| compound | space group | functional | electron effective mass [mₑ] |
|---|---|---|---|
| RbK(OH)$_2$ | P2$_1$, #4 | ML-r²SCAN+rVV10 | 0.5 |
| BaCaZrGa$_6$AuSe$_{13}$ | P2$_1$/c, #14 | ML-r²SCAN+rVV10 | 2.2 |
| Ca$_2$Zn$_2$Si$_3$Ge$_3$O$_{16}$ | P3m1, #156 | ML-r2SCAN meta-GGA | 0.4 |
| LaMnInO$_5$ | Pbam, #55 | ML-r²SCAN+U | 2.3 |
| Ta4Nb2B3Sb3O24 | P21/m | ML-r2SCAN meta-GGA | 2.5 |
| S10H6Cl6N2Zn | P-4b2 | ML-r²SCAN+rVV10 | 3 |
| LaMgInBr6 | P-1 | ML-r²SCAN+rVV10 | 6 |
| Mg$_2$Cd$_2$FeSe$_5$ | P1, #1 | ML-r2SCAN meta-GGA | 5 |
| MgGaTe4Br4 | P21/c | ML-r²SCAN+rVV10 | 1.8 |
| Cu3HfO5 | P21 | ML-r2SCAN meta-GGA | 5 |
| Li$_{12}$U$_3$Ag$_4$Se$_4$SO$_{16}$ | P2$_1$3, #198 | ML-r2SCAN meta-GGA | 26 |
| CsBaCl$_3$ | Pm$\bar{3}$m, #221 | ML-r²SCAN+rVV10 | 0.4 |
| strontium pyrotantalate | Fd$\bar{3}$m, #227 | ML-r2SCAN meta-GGA | 0.7 |
| KHf$_2$N$_3$ | P$\bar{3}$m1, #164 | ML-r2SCAN meta-GGA | 0.6 |
| HfPN$_3$ | P1, #1 | ML-r2SCAN meta-GGA | 0.9 |
| RaCd6HgTe10 | R3 | ML-r²SCAN+rVV10 | 0.3 |